Properties predicted by machine learning for materials that may not exist (not simulated directly)

| compound | symmetry | theory | n (E ∥ c, λ = 589 nm) |
|---|---|---|---|
| Cd2 Na3 O6 Sb1 | C2/c, no. 15 | ML-r2SCAN shifted to the HSE06 gap | 1.87 |